Values estimated by a neural network for known or invented materials (not calculations):

| Crystal | Space group | Functional | Unscreened Drude ħω_p [eV] |
|---|---|---|---|
| La2Pd2Ni4P (lanthanum palladium nickel phosphide) | I4/mmm | ML-DFT-r2SCAN | 2.9 |
| intermetallic Pt5Au6 | Cmmm | ML-DFT-r2SCAN | 5.9 |
| intermetallic ZrRh3Ag2 | Cmmm | ML-DFT-r2SCAN | 4.1 |
| intermetallic Y2RhCu2 | C2/m | ML-DFT-r2SCAN | 3.3 |
| SrMgGaGePt | I4mm | ML-DFT-r2SCAN | 4.7 |
| Ca10Ba4O3 (calcium barium oxide) | I4/mmm | ML-r2SCAN+rVV10 | 1.8 |
| intermetallic Pd6NiIr2 | Fmmm | ML-DFT-r2SCAN | 5.5 |
| intermetallic La2WPd | Immm | ML-DFT-r2SCAN | 4.0 |
| Ca8Ag3BiRh4 | Fm-3m | ML-DFT-r2SCAN | 3.2 |
| Sr4Au9Al13 | P-6m2 | ML-DFT-r2SCAN | 4.1 |
| intermetallic Ca2Mg3Pd2 | P-62m | ML-DFT-r2SCAN | 5.0 |
| intermetallic RbAg4In8 | I4/mmm | ML-DFT-r2SCAN | 5.3 |
| Sr3CaGaSn2Pd6 | P1 | ML-DFT-r2SCAN | 3.3 |
| intermetallic TmZn3 | Pnma | ML-DFT-r2SCAN | 4.0 |
| Ta10Ga6C (tantalum gallium carbide) | P-31m | ML-DFT-r2SCAN | 3.1 |
| LaNi | Pnma | ML-DFT-r2SCAN | 3.1 |
| PdSnGe (palladium tin germanide) | I41md | ML-DFT-r2SCAN | 4.8 |
| Na16MgGe3Ru4 | Cmce | ML-DFT-r2SCAN | 2.2 |
| intermetallic Y8Zn12CuNi3 | P3m1 | ML-DFT-r2SCAN | 3.0 |
| Y7Mg17Al8Zn2Pt28 | Cmce | ML-DFT-r2SCAN | 3.7 |
| intermetallic Y2Au4Ba3Bi | P4/nmm | ML-DFT-r2SCAN | 2.7 |
| La2Cu2Ge3 (lanthanum copper germanide) | Cmcm | ML-DFT-r2SCAN | 2.3 |
| intermetallic Ca3Mg3Al8 | Immm | ML-DFT-r2SCAN | 4.1 |
| intermetallic Ti6SnBi | Pm-3 | ML-DFT-r2SCAN | 2.7 |
| intermetallic Pd7InSn2 | I4/mmm | ML-DFT-r2SCAN | 5.2 |
| In5Ge3 | P-3m1 | ML-DFT-r2SCAN | 5.5 |
| Ca9In9Ni5Sn6Ge | P-62m | ML-DFT-r2SCAN | 3.1 |
| intermetallic Ca2Cu7 | R-3m | ML-DFT-r2SCAN | 4.9 |
| Pd2AlTe3 (palladium aluminum telluride) | P-3m1 | ML-r2SCAN+rVV10 | 3.1 |
| Co3NiPdPtCu4 | P4/mmm | ML-DFT-r2SCAN | 5.8 |
| intermetallic CrTa2Pd4 | Immm | ML-DFT-r2SCAN | 3.5 |
| Mn7As (manganese arsenide) | P-6m2 | ML-DFT-r2SCAN | 2.8 |